Cu5SnAs2 [Cmcm] / ML-r2SCAN / predicted bandgap 0.00 eV
VB (101) covered by CuZn (110) / ML-r2SCAN+rVV10 (remark: this method failed a lab check) / work of separation W_sep 3.31 J/m²